## magnesium in nickel at 550 K
ML-r²SCAN results
GB segregation free energy: -0.58 eV

## S in Pd at 900 K
ML-r²SCAN results
GB segregation free energy: -1.02 eV

## oxygen in tantalum at 900 K
ML-r²SCAN results
GB segregation free energy: -1.31 eV

## calcium in copper at 500 K
ML-r²SCAN results
GB segregation free energy: -1.39 eV

## Cd in W at 600 K
ML-r²SCAN results
GB segregation free energy: -1.45 eV

## S in Ni at 700 K
ML-r²SCAN results
GB segregation free energy: -1.22 eV

## aluminum in iridium at 500 K
ML-r²SCAN results
GB segregation free energy: -0.26 eV

## La in Pt at 450 K
ML-r²SCAN results
GB segregation free energy: -1.42 eV

## nitrogen in gold at 400 K
ML-r²SCAN results
GB segregation free energy: -0.37 eV

## indium in copper at 500 K
ML-r²SCAN results
GB segregation free energy: -0.56 eV

## indium in tantalum at 800 K
ML-r²SCAN results
GB segregation free energy: -0.35 eV

## hydrogen in silver at 450 K
ML-r²SCAN results
GB segregation free energy: -0.01 eV

## K in Ru at 400 K
ML-r²SCAN results
GB segregation free energy: -1.78 eV

## gold in platinum at 650 K
ML-r²SCAN results
GB segregation free energy: -0.16 eV

## germanium in nickel at 700 K
ML-r²SCAN results
GB segregation free energy: -0.37 eV

## fluorine in aluminum at 550 K
ML-r²SCAN results
GB segregation free energy: -0.76 eV

## sulfur in aluminum at 550 K
ML-r²SCAN results
GB segregation free energy: -1.06 eV

## hafnium in ruthenium at 450 K
ML-r²SCAN results
GB segregation free energy: -0.49 eV

## hydrogen in molybdenum at 850 K
ML-r²SCAN results
GB segregation free energy: -0.80 eV

## Re in Cu at 850 K
ML-r²SCAN results
GB segregation free energy: -0.26 eV

## iridium in molybdenum at 600 K
ML-r²SCAN results
GB segregation free energy: -1.28 eV

## rhodium in ruthenium at 850 K
ML-r²SCAN results
GB segregation free energy: -0.18 eV

## cadmium in gold at 650 K
ML-r²SCAN results
GB segregation free energy: -0.23 eV

## Tl solute in hcp Co at 600 K
ML-r²SCAN results
GB segregation free energy: -0.83 eV